At the ML-DFT (r2SCAN) level, tetragonal Rh₁₂PtSn₃ (space group P4/mmm) shows an imaginary part of the dielectric function at 633 nm of 29.0. According to ML-DFT (r2SCAN), orthorhombic Ca₃Zn₂ (space group Immm) has an imaginary part of the dielectric function at 633 nm of 6.9. At the ML-DFT (r2SCAN) level, Sr3Y5Si3Sn2Au2 (space group P4/mmm) shows an imaginary part of the dielectric function at 633 nm of 15.8. According to ML-DFT (r2SCAN), AuCo2Mg8 (space group Immm) has an imaginary part of the dielectric function at 633 nm of 23.2.